Values estimated by a neural network for real and hypothetical materials

Pm-3m NiAl(110) on Pnma ThSe2(100) by ML-r²SCAN+rVV10 -> interface dipole -0.23 eV
tetragonal Bi2O2Se(101)/orthorhombic GeSe(100) interface by ML-r²SCAN+rVV10 -> interface dipole -0.63 eV
Pnma GdAlO3(110) on F-43m GaN(100), fit 3 by ML-r²SCAN+rVV10 -> interface dipole -2.04 eV
hexagonal BN(0001)/trigonal BaMg2P2(0001) interface by ML-r²SCAN+rVV10 -> interface dipole -0.65 eV